Output of a DFT surrogate for real and hypothetical materials (not first-principles results):

## Ca<sub>3</sub>Ba<sub>3</sub>Sb<sub>2</sub>N<sub>2</sub> [P6<sub>3</sub>/mmc, no. 194]
ML-r²SCAN+rVV10 results
enthalpy of formation: -1.2 eV atom⁻¹

## Th<sub>2</sub>MnN<sub>3</sub>(100) [Immm, no. 71]
ML-r2SCAN results
E<sub>surf</sub>: 1.6 J m-2

## Cs<sub>4</sub>SiTe<sub>4</sub> [P4<sub>2</sub>/nmc, no. 137]
ML-r²SCAN+rVV10 results
electron band mass: 1.0 m₀

## copper(II) tetracyanonickelate (CuNi(CN)<sub>4</sub>) [Cmcm, no. 63]
ML-r²SCAN+rVV10 results
remark: without LO-TO splitting
highest optical phonon frequency at Γ: 2318 cm-1

## bilayer V2Se6I
ML-r²SCAN+rVV10 results
remark: this method failed a lab check
separation work: 0.30 J m-2

## interface between Gd<sub>3</sub>Si<sub>5</sub> and AlGaN<sub>2</sub>(10-10)
ML-r²SCAN with HSE06 band edges results
remark: this method failed a lab check; 4f levels left out
Schottky barrier height for electrons: 1.6 eV

## V<sub>2</sub>SnI<sub>6</sub> [R3m, no. 160]
ML-r²SCAN+rVV10 results
modulus of rigidity: 9 GPa

## LuPdAl [F-43m]
ML-r2SCAN results
modulus of rigidity: 26 GPa

## GaAlVF6 [Pm]
ML-r²SCAN+U results
bulk modulus: 27 GPa

## CaSeO4 [Pbcn]
ML-HSE06 results
estimated band gap: 5.3 eV

## RuMg in contact with a-Al<sub>2</sub>O<sub>3</sub>
ML-r2SCAN results
remark: a learned potential made the glass
work of separation W<sub>sep</sub> without relaxation: 1.8 J m-2

## CaCeN2 [R-3m]
ML-r2SCAN results
high-frequency dielectric constant ε<sub>∞</sub> (r2SCAN): 8

## monoclinic Pd<sub>7</sub>Se<sub>2</sub>(001)/tetragonal ScVO<sub>4</sub>(101) stack
ML-r²SCAN+rVV10 results
remark: this method failed a lab check
interface separation energy: 0.9 J m-2

## lanthanum monoantimonide (LaSb) [Fm-3m, no. 225], (111) slab
ML-r²SCAN+rVV10 results
work function φ: 2.0 eV

## B<sub>22.5</sub>Si<sub>12.3</sub>La<sub>7.6</sub>O<sub>32.8</sub>N<sub>24.7</sub> glass
ML-r²SCAN with HSE06's shift results
remark: a learned potential made the glass; this method failed a lab check
estimated optical band gap (Tauc): 4.7 eV

## Pr2Ti2O7 [P21], (102) surface
ML-r2SCAN results
remark: 4f levels left out
valence band maximum below the vacuum level: 6.2 eV